Surrogate-model predictions

1. Ge4As2Te7 (0001) [R-3m] deposited on BaMoO4 (112) [I4_1/a]: ML-estimated r²SCAN+rVV10 ideal work of separation (W_sep) 0.37 J/m^2
2. SrHBr (001) [P4/nmm] deposited on Ge2Sb2Te5 (0001) [P-3m1]: ML-estimated r²SCAN+rVV10 ideal work of separation (W_sep) 0.2 J/m^2
3. PdSb2 (111) [Pa-3] deposited on KO (111) [Cmce]: ML-estimated r²SCAN+rVV10 (remark: this method failed a lab check: work of separation) ideal work of separation (W_sep) 0.59 J/m^2
4. CuZn (110) on a Zr-terminated ZrB2 (0001) (aluminium diboride structure) substrate: ML-estimated r²SCAN+rVV10 (remark: this method has passed no lab check, and failed one on pairs that react) separation work 3.7 J/m^2
5. TmAu (100) [Pm-3m] deposited on Os (0001) [P6_3/mmc]: ML-estimated r²SCAN+rVV10 ideal work of separation (W_sep) 4.04 J/m^2
6. Nb (110) [Im-3m] deposited on Pd4Se (100) [P-42_1c]: ML-estimated r²SCAN+rVV10 ideal work of separation (W_sep) 4.71 J/m^2
7. P63/mmc Ti3Al(10-10) on P4/nmm ZrSiSe(001): ML-estimated r²SCAN+rVV10 ideal work of separation (W_sep) 1.91 J/m^2
8. P213 FeSi(100) on Pna21 ZnCl2(010): ML-estimated r²SCAN+rVV10 ideal work of separation (W_sep) 1.29 J/m^2
9. Pt (100) [Fm-3m] deposited on HfW2 (111) [Fd-3m]: ML-estimated r²SCAN+rVV10 ideal work of separation (W_sep) 6.77 J/m^2
10. Sc2S3 (001) [Fddd] deposited on RbNdO2 (0001) [R-3m]: ML-estimated r²SCAN+rVV10 ideal work of separation (W_sep) 0.39 J/m^2
11. C2/m Ga2O3(100) on F-43m CdS(110): ML-estimated r²SCAN+rVV10 ideal work of separation (W_sep) 0.53 J/m^2
12. ZrRh3 (100) [Pm-3m] deposited on ZrTe (10-10) [P-6m2]: ML-estimated r²SCAN+rVV10 ideal work of separation (W_sep) 2.62 J/m^2
13. Fe3Al2Si4 (021) [Cmcm] deposited on Ni (100) [Fm-3m]: ML-estimated r²SCAN+rVV10 ideal work of separation (W_sep) 5.2 J/m^2
14. NdHg (110) [Pm-3m] deposited on La2TiO5 (001) [Pnma]: ML-estimated r²SCAN+rVV10 (remark: this method failed a lab check: work of separation) ideal work of separation (W_sep) 1.96 J/m^2
15. P-6m2 WC(11-20) on R-3c Ti2O3(0001): ML-estimated r²SCAN+rVV10 ideal work of separation (W_sep) 3.03 J/m^2
16. Li (100) [Im-3m] deposited on TbZn (100) [Pm-3m]: ML-estimated r²SCAN+rVV10 ideal work of separation (W_sep) 1.77 J/m^2
17. Pt (100) [Fm-3m] deposited on Zr3Te (100) [I-4]: ML-estimated r²SCAN+rVV10 ideal work of separation (W_sep) 4.78 J/m^2
18. Tl(0001) on N-ended Ti3AlN(001) (antiperovskite structure): ML-estimated r²SCAN+rVV10 (remark: this method has passed no lab check, and failed one on pairs that react) separation work 1.23 J/m^2
19. Fdd2 Y3Ge5(001) on Fm-3m Co2MnSn(100): ML-estimated r²SCAN+rVV10 ideal work of separation (W_sep) 3.94 J/m^2
20. Pm-3n Mo3Si(100) on Pm-3m ScAl3(111): ML-estimated r²SCAN+rVV10 ideal work of separation (W_sep) 3.46 J/m^2
21. Pm-3m PrHg(110) on P63mc AlN(11-20): ML-estimated r²SCAN+rVV10 (remark: this method failed a lab check: work of separation) ideal work of separation (W_sep) 1.49 J/m^2
22. NbN (10-10) [P-6m2] deposited on Ti2O (10-10) [P-3m1]: ML-estimated r²SCAN+rVV10 ideal work of separation (W_sep) 4.55 J/m^2
23. Zn (0001) [P6_3/mmc] deposited on SmSF (001) [P4/nmm]: ML-estimated r²SCAN+rVV10 (remark: this method failed a lab check: work of separation) ideal work of separation (W_sep) 0.69 J/m^2
24. Fm-3m Rh(110) on Fm-3m SrF2(110): ML-estimated r²SCAN+rVV10 (remark: this method failed a lab check: work of separation) ideal work of separation (W_sep) 0.72 J/m^2
25. RuAl (100) [Pm-3m] deposited on CaS (100) [Fm-3m]: ML-estimated r²SCAN+rVV10 (remark: this method failed a lab check: work of separation) ideal work of separation (W_sep) 1.87 J/m^2
26. Rh (111) on a CaWO4 (001) (scheelite structure) substrate: ML-estimated r²SCAN+rVV10 (remark: this method failed a lab check: a work of adhesion's change between two substrates) separation work 0.81 J/m^2
27. Zn3Mo2O9 (001) [P2_1/m] deposited on CaMg2As2 (0001) [P-3m1]: ML-estimated r²SCAN+rVV10 ideal work of separation (W_sep) 1.13 J/m^2
28. RuB2 (001) [Pmmn] deposited on Ba2ZrO4 (001) [I4/mmm]: ML-estimated r²SCAN+rVV10 (remark: this method failed a lab check: work of separation) ideal work of separation (W_sep) 1.31 J/m^2
29. Mo2N (101) [I4_1/amd] deposited on CaHBr (001) [P4/nmm]: ML-estimated r²SCAN+rVV10 (remark: this method failed a lab check: work of separation) ideal work of separation (W_sep) 0.5 J/m^2
30. RbI (110) [Fm-3m] deposited on GdGaO3 (100) [Pnma]: ML-estimated r²SCAN+rVV10 ideal work of separation (W_sep) 0.62 J/m^2
31. NiF2 (100) [P4_2/mnm] deposited on SrZrO3 (100) [Pm-3m]: ML-estimated r²SCAN+rVV10 ideal work of separation (W_sep) 1.12 J/m^2
32. Pm-3n Nb3Au(100) on I4/mcm Ba3SiO5(112): ML-estimated r²SCAN+rVV10 (remark: this method failed a lab check: work of separation) ideal work of separation (W_sep) 1.15 J/m^2